Surrogate-model predictions

{"formula": "wurtzite GaN", "case": "nearest-neighbour pair of a single N vacancy and an interstitial Na atom", "xc": "surrogate HSE06", "binding energy (positive if they attract) (between neutral defects) [eV]": 1.23}
{"formula": "monoclinic HfO2", "case": "N_O substitution beside a Cd_Hf substitution", "xc": "ML-predicted HSE06", "remark": "shallow levels aren't counted", "transition level above valence band (0/-3) [eV]": 2.48}
{"formula": "α-quartz SiO2", "case": "Nb_Si-O_i complex", "xc": "estimated HSE06", "remark": "shallow levels aren't counted", "energy of the +2/+1 transition above the valence band top [eV]": 0.02}
{"formula": "α-Al2O3", "case": "Ge_Al-Mn_i complex", "xc": "estimated HSE06", "binding energy with pair and constituents neutral [eV]": 1.84}
{"formula": "CaF2", "sg": "Fm-3m", "case": "Cl_F-S_F complex", "xc": "estimated HSE06", "remark": "shallow levels aren't counted", "transition level above valence band (+3/+1) [eV]": 2.6}
{"formula": "β-Ga2O3", "case": "single P atom replacing Ga adjacent to the O interstitial", "xc": "ML-predicted HSE06", "binding energy (positive if they attract) (Fermi level at the conduction band's bottom) [eV]": 1.42}
{"formula": "cubic ZnSe", "case": "Ge substituting for Zn paired with substitutional Zn on the Se sublattice", "xc": "estimated HSE06", "binding energy for all-neutral constituents [eV]": 1.61}
{"formula": "germanium", "case": "one Mn atom in an interstitial position adjacent to Sb on the Ge sublattice", "xc": "ML-estimated HSE06", "remark": "shallow levels aren't counted", "depth of the +1/0 level below the CBM [eV]": 0.06}
{"formula": "InGaZnO4", "sg": "P2/m", "case": "Cd on Zn's site next to W on In's site, an ordered alloy", "xc": "surrogate HSE06", "remark": "shallow levels aren't counted", "transition level for +2/+1 relative to the VBM [eV]": 2.63}
{"formula": "AlN", "case": "Co atom at an interstitial site in charge state +2, wurtzite", "xc": "ML-estimated r2SCAN", "activation energy for migration [eV]": 1.63}
{"formula": "fcc Pt", "case": "F_int", "xc": "surrogate r2SCAN", "hopping barrier for long-range diffusion [eV]": 1.16}
{"formula": "bulk 2H-MoS2", "case": "P on Mo's site next to W on Mo's site", "xc": "ML-HSE06", "complex binding energy for total charge -1 [eV]": -0.09}
{"formula": "rutile (TiO2)", "case": "single Mn atom replacing Ti as a nearest neighbour of a single W atom replacing Ti", "xc": "ML-estimated HSE06", "energy lowering upon pairing, Mn_Ti(0) + W_Ti(+2) → Mn_Ti–W_Ti(+2) [eV]": 0.1}
{"formula": "cubic Y2O3", "sg": "Ia-3", "case": "Ti_Y-V_O complex", "xc": "ML-estimated HSE06", "remark": "shallow levels aren't counted", "energy of the +3/+2 transition above the valence band top [eV]": 3.09}
{"formula": "zinc-blende ZnS", "sg": "F-43m", "case": "substitutional Si on the S site directly beside a vacancy on the Zn sublattice", "xc": "ML-HSE06", "remark": "shallow levels aren't counted", "transition level above valence band (-2/-3) [eV]": 2.92}
{"formula": "MgO", "sg": "Fm-3m", "case": "Pt(i) carrying total charge 0, rock-salt", "xc": "ML-predicted r2SCAN", "long-range migration barrier [eV]": 0.81}
{"formula": "cubic diamond (C)", "case": "complex of the vanadium interstitial and sulfur on a lattice site", "xc": "ML-HSE06 hybrid DFT", "remark": "shallow levels aren't counted", "transition level ε(2+/3+) measured from the VBM [eV]": 0.62}
{"formula": "bixbyite In2O3", "case": "nearest-neighbor pair of Y substituting for In and Mg in place of one In atom", "xc": "estimated HSE06", "remark": "shallow levels aren't counted", "0/-1 thermodynamic level below the CBM [eV]": 1.77}
{"formula": "diamond cubic Si", "sg": "Fd-3m", "case": "nearest-neighbor pair of a Cr atom at an interstitial site and the Si vacancy", "xc": "ML-estimated HSE06", "remark": "shallow levels aren't counted", "+1/0 ionization level above the VBM [eV]": 0.27}
{"formula": "wurtzite ZnO", "case": "nearest-neighbour pair of the Cu_Zn substitutional defect and one Nb atom in place of a host Zn atom", "xc": "estimated HSE06", "fixed-charge binding energy for Cu_Zn(0) + Nb_Zn(+1) + e⁻ → Cu_Zn–Nb_Zn(0) [eV]": 0.6}
{"formula": "Si2N2O", "sg": "Cmc21", "case": "Sc interstitial in charge state +1, orthorhombic", "xc": "ML-r2SCAN", "rate-limiting migration barrier [eV]": 0.81}
{"formula": "beta-Si3N4", "case": "V_N vacancy paired with a vacancy on the Si site", "xc": "estimated HSE06", "remark": "shallow levels aren't counted", "transition level above valence band (0/-1) [eV]": 1.26}
{"formula": "ZrO2", "case": "N in interstitial configuration, q = +1, tetragonal", "xc": "estimated HSE06", "long-range migration barrier [eV]": 1.57}
{"formula": "quartz-type GeO2", "case": "interstitial hydrogen paired with an extra, interstitial manganese atom", "xc": "ML-estimated HSE06", "binding energy when E_F lies at the host's own trapped hole's level [eV]": -1.16}
{"formula": "bulk 2H-WSe2", "case": "interstitial Ru carrying total charge +1", "xc": "ML-estimated HSE06", "migration barrier [eV]": 1.35}
{"formula": "4H-SiC", "case": "As_Si substitutional defect in the first coordination shell of Mg at a site normally held by Si", "xc": "estimated HSE06", "remark": "shallow levels aren't counted", "0/-1 thermodynamic level below the CBM [eV]": 2.34}
{"formula": "A-type La2O3", "case": "N on O's site next to N on O's site", "xc": "ML-estimated HSE06", "remark": "shallow levels aren't counted", "ε(+2/+1) referenced to the valence band edge [eV]": 2.54}
{"formula": "zinc-blende GaAs", "sg": "F-43m", "case": "Ca atom occupying a Ga site paired with a H interstitial", "xc": "ML-HSE06", "binding energy (positive if they attract) (Ca_Ga(-1) + H_i(+1) → Ca_Ga–H_i(0)) [eV]": 0.79}
{"formula": "YOF", "sg": "R-3m", "case": "C migration by the interstitial mechanism, rhombohedral, charge 0", "xc": "estimated r2SCAN", "diffusion barrier [eV]": 2.16}
{"formula": "bulk hexagonal BN", "case": "Sr on the B sublattice as a nearest neighbour of a vacancy on the N sublattice", "xc": "ML-HSE06", "remark": "shallow levels aren't counted", "transition level above valence band (0/-1) [eV]": 3.84}
{"formula": "zinc-blende InP", "sg": "F-43m", "case": "Ti on In's site next to a vacancy of In", "xc": "ML-predicted HSE06", "energy gain upon Ti_In(+1) + v_In(0) → Ti_In–v_In(+1) [eV]": 0.18}
{"formula": "BeO", "sg": "P63mc", "case": "interstitial Au diffusion, wurtzite, charge +1", "xc": "ML-estimated r2SCAN", "migration enthalpy [eV]": 0.75}